At the ML-r²SCAN level, CoB2H in P2/c, No. 13 shows a bulk modulus of 133 GPa.
At the ML-r2SCAN+rVV10 level, amorphous Mo70Si30 alloy (density 2.189 g/cm³) (remark: a learned potential made the glass) shows an energy of formation of 0.1 eV per atom.